# Neural-network predictions for possibly hypothetical materials

According to ML-r²SCAN, a neutral vacancy on the O sublattice (VO) in RbKZrO3 in C2/c, no. 15 (O-rich) has a formation energy of 6.27 eV.
At the ML-r²SCAN level, a neutral vacancy on the O sublattice (VO) in Ba2Sr2BeO5 in P212121, no. 19 (O-rich) shows a formation energy of 6.39 eV.
At the ML-r2SCAN+rVV10 level, a neutral vacancy on the P sublattice (VP) in La6P2Se3S in C2/m, no. 12 (P-rich) shows a formation energy of 4.66 eV.
At the ML-r²SCAN level, a neutral vacancy on the O sublattice (VO) in Ca3AgO in Pm-3m, no. 221 (O-rich) shows a formation energy of 6.77 eV.
At the ML-r²SCAN level, a neutral vacancy on the Se sublattice (VSe) in CuThSe2 in I-42d, no. 122 (Se-rich) shows a formation energy of 3.62 eV.
At the ML-r²SCAN level, a neutral vacancy on the La sublattice (VLa) in BaLaPtGe2 in C2/m, no. 12 (La-rich) shows a formation energy of 4.27 eV.
According to ML-r2SCANh, a neutral S vacancy in Rb3NbS4 in Pnma (S-rich) has a formation energy of 4.05 eV.
At the ML-r²SCAN level, a neutral O vacancy in H2O3 in P21/c (O-rich) shows a formation energy of 0.49 eV.
At the ML-r²SCAN level, a neutral O vacancy in BaCaLa2ZrGeO9 in I-4 (O-rich) shows a formation energy of 4.69 eV.
According to ML-r²SCAN, a neutral O vacancy in Ru2Ta3O10 in Pna21 (O-rich) has a formation energy of 4.52 eV.
At the ML-r²SCAN level, a neutral vacancy on the Zn sublattice (VZn) in Ag3Zn in Pmmn, no. 59 (Zn-rich) shows a formation energy of 0.87 eV.
At the ML-HSE level, a neutral vacancy on the O sublattice (VO) in SrSiHfO5 in C2/c, no. 15 (O-rich) shows a formation energy of 6.51 eV.
At the ML-r2SCAN+rVV10 level, a neutral S vacancy in NdHf3S6 in C2/m (S-rich) shows a formation energy of 4.50 eV.
According to ML-r²SCAN, a neutral vacancy on the Mn sublattice (VMn) in MnIr4 in I4/m, no. 87 (Mn-rich) has a formation energy of 2.86 eV.
According to ML-r²SCAN, a neutral vacancy on the Fe sublattice (VFe) in Sr3Pt2Fe2 in Pbcm, no. 57 (Fe-rich) has a formation energy of 0.40 eV.
According to ML-r²SCAN, a neutral vacancy on the Ni sublattice (VNi) in PdWNiPt3 in Pmmn, no. 59 (Ni-rich) has a formation energy of 1.50 eV.
At the ML-r2SCAN+rVV10 level, a neutral vacancy on the Sr sublattice (VSr) in Sr4In2O in I41/amd, no. 141 (Sr-rich) shows a formation energy of 1.49 eV.
According to ML-r²SCAN, a neutral In vacancy in La5In2 in Ibam (In-rich) has a formation energy of 2.45 eV.
At the ML-HSE level, a neutral O vacancy in Sr2Al2SiO7 in P-421m (O-rich) shows a formation energy of 6.05 eV.
According to ML-r2SCANh, a neutral vacancy on the Se sublattice (VSe) in NaSr3AlSb2Se2 in P2/m, no. 10 (Se-rich) has a formation energy of 5.19 eV.
At the ML-r²SCAN level, a neutral O vacancy in Sc2TiSiO4(AsO4)2 in Imma (O-rich) shows a formation energy of 2.08 eV.
According to ML-r2SCAN+rVV10, a neutral vacancy on the Te sublattice (VTe) in Ca3Cd2As2Te2 in Pnnm, no. 58 (Te-rich) has a formation energy of 3.82 eV.
According to ML-r²SCAN, a neutral vacancy on the N sublattice (VN) in AlZr3N4 in Pm-3m, no. 221 (N-rich) has a formation energy of 2.39 eV.
At the ML-r²SCAN level, a neutral F vacancy in Sr2CuF6 in I4/mmm (F-rich) shows a formation energy of 3.88 eV.